Q: What does ML-r2SCAN+rVV10 give for amorphous Hf74Zr26 oxynitride with 40% N (remark: a learned potential made the glass)?
A: The density ρ is 8.85 g/cc.

Q: What does ML-r2SCAN meta-GGA give for a-Ta₁₂Si₈₈ (remark: a learned potential made the glass)?
A: The density ρ is 5.13 g/cc.

Task: estimate the ML-r2SCAN+rVV10 result for amorphous Si63B30Al7 oxide (remark: a learned potential made the glass).
Answer: density ρ 2.12 g/cc

Task: estimate the ML-r2SCAN+rVV10 result for amorphous Ge43S33Se24 (remark: a learned potential made the glass).
Answer: density ρ 3.88 g/cc

Q: What does ML-r2SCAN+rVV10 give for a-(La₂O₃)₀.₃₂₁(GeO₂)₀.₄₇₃(Al₂O₃)₀.₂₀₆ (remark: a learned potential made the glass)?
A: The density ρ is 5.03 g/cc.

Q: What does ML-r2SCAN+rVV10 give for amorphous Ag38Se41Te21 (remark: a learned potential made the glass)?
A: The density ρ is 6.75 g/cc.

Q: What does ML-r2SCAN+rVV10 give for a-(Nb₂O₅)₀.₃₇₈(TiO₂)₀.₅₁₉(P₂O₅)₀.₁₀₄ (remark: a learned potential made the glass)?
A: The density ρ is 3.92 g/cc.

Q: What does ML-r2SCAN+rVV10 give for amorphous In84Sn12Ga4 oxide (remark: a learned potential made the glass)?
A: The density ρ is 6.81 g/cc.

Task: estimate the ML-r2SCAN+rVV10 result for a-(Al₂O₃)₀.₄₃₄(ZrO₂)₀.₂₇₉(La₂O₃)₀.₁₁₆(HfO₂)₀.₁₇₁ (remark: a learned potential made the glass).
Answer: density ρ 5.02 g/cc

Task: estimate the ML-r2SCAN+rVV10 result for amorphous Bi75Ge25 oxide (remark: a learned potential made the glass).
Answer: density ρ 7.65 g/cc

Task: estimate the ML-r2SCAN+rVV10 result for a-(SnO₂)₀.₅₃₈(Ga₂O₃)₀.₁₇(ZnO)₀.₂₉₂ (remark: a learned potential made the glass).
Answer: density ρ 6.09 g/cc

Task: estimate the ML-r2SCAN+rVV10 result for amorphous Ba34Hf27Si25Ni14 oxide (remark: a learned potential made the glass).
Answer: density ρ 5.70 g/cc

Task: estimate the ML-r2SCAN+rVV10 result for a-(ZnO)₀.₆₃₂(La₂O₃)₀.₂₉(GeO₂)₀.₀₇₇ (remark: a learned potential made the glass).
Answer: density ρ 5.94 g/cc

Task: estimate the ML-r2SCAN meta-GGA result for amorphous Fe₄₃W₃₀Al₁₀B₁₇ alloy (remark: a learned potential made the glass).
Answer: density ρ 11.32 g/cc

Task: estimate the ML-r2SCAN+rVV10 result for a-(PbO)₀.₄₈₂(La₂O₃)₀.₁₇₆(SiO₂)₀.₃₄₁ (remark: a learned potential made the glass).
Answer: density ρ 6.35 g/cc

Task: estimate the ML-r2SCAN+rVV10 result for a-Ga₅Ge₁₆Si₁₁Se₆₈ (remark: a learned potential made the glass).
Answer: density ρ 3.90 g/cc

Q: What does ML-r2SCAN meta-GGA give for amorphous Ta₄₄Al₂₄Si₃₂ alloy (remark: a learned potential made the glass)?
A: The density ρ is 9.83 g/cc.

Q: What does ML-r2SCAN+rVV10 give for a-(SiO₂)₀.₉₃₆(Nb₂O₅)₀.₀₆₄ (remark: a learned potential made the glass)?
A: The density ρ is 2.46 g/cc.

Task: estimate the ML-r2SCAN+rVV10 result for a-As₁₉Sb₁₉Te₆₂ (remark: a learned potential made the glass).
Answer: density ρ 5.69 g/cc

Q: What does ML-r2SCAN+rVV10 give for a-ZrO₁.₂₈₆N₀.₄₇₆ (remark: a learned potential made the glass)?
A: The density ρ is 5.58 g/cc.

Q: What does ML-r2SCAN+rVV10 give for a-(SrO)₀.₄₅₅(ZrO₂)₀.₃₁₈(Ta₂O₅)₀.₁₃₆(SiO₂)₀.₀₉₁ (remark: a learned potential made the glass)?
A: The density ρ is 5.50 g/cc.

Q: What does ML-r2SCAN+rVV10 give for a-Zr₂₅As₅₄Sb₄S₁₇ (remark: a learned potential made the glass)?
A: The density ρ is 5.25 g/cc.

Q: What does ML-r2SCAN meta-GGA give for amorphous Fe37Ni39Al15W9 (remark: a learned potential made the glass)?
A: The density ρ is 8.81 g/cc.

Q: What does ML-r2SCAN+rVV10 give for a-Nb₂₉Ge₁₁Se₆₀ (remark: a learned potential made the glass)?
A: The density ρ is 4.96 g/cc.

Task: estimate the ML-r2SCAN+rVV10 result for a-(ZrO₂)₀.₈₂(Ta₂O₅)₀.₀₉₃(HfO₂)₀.₀₈₇ (remark: a learned potential made the glass).
Answer: density ρ 6.36 g/cc

Task: estimate the ML-r2SCAN+rVV10 result for a-(SnO₂)₀.₄₈₃(ZnO)₀.₃₆₈(In₂O₃)₀.₁₄₉ (remark: a learned potential made the glass).
Answer: density ρ 6.47 g/cc

Task: estimate the ML-r2SCAN meta-GGA result for amorphous Co₆₅Ti₁₂B₂₃ alloy (remark: a learned potential made the glass).
Answer: density ρ 7.66 g/cc

Q: What does ML-r2SCAN+rVV10 give for amorphous Hf52Ta35C13 oxide (remark: a learned potential made the glass)?
A: The density ρ is 8.07 g/cc.

Q: What does ML-r2SCAN+rVV10 give for a-(GeO₂)₀.₄₁(ZrO₂)₀.₄₁(HfO₂)₀.₁₈ (remark: a learned potential made the glass)?
A: The density ρ is 5.65 g/cc.

Task: estimate the ML-r2SCAN+rVV10 result for amorphous Ta90Y10 oxide (remark: a learned potential made the glass).
Answer: density ρ 7.40 g/cc

Task: estimate the ML-r2SCAN+rVV10 result for a-(ZrO₂)₀.₄₇(CaO)₀.₃₅(SiO₂)₀.₁₈ (remark: a learned potential made the glass).
Answer: density ρ 4.08 g/cc

Q: What does ML-r2SCAN+rVV10 give for a-(GeO₂)₀.₆₃₉(Y₂O₃)₀.₂₀₅(ZrO₂)₀.₁₅₇ (remark: a learned potential made the glass)?
A: The density ρ is 4.86 g/cc.